Values estimated by a neural network for possibly hypothetical materials (not calculations).

We ran ML-HSE06 + SOC on an In0.1875Al0.375Ga0.4375As/In0.125Ga0.875As0.6875Sb0.3125 heterostructure, pseudomorphic on InP(001) (remark: this method failed a lab check) and found that its barrier height for electrons going from In0.1875Al0.375Ga0.4375As to In0.125Ga0.875As0.6875Sb0.3125 is -0.23 eV.

When In0.3125Ga0.6875As0.6875P0.3125/In0.5625Al0.125Ga0.3125P on In0.375Al0.625As(001) is calculated with ML-HSE06 + SOC (remark: this method failed a lab check), the barrier height for electrons going from In0.3125Ga0.6875As0.6875P0.3125 to In0.5625Al0.125Ga0.3125P is 0.36 eV.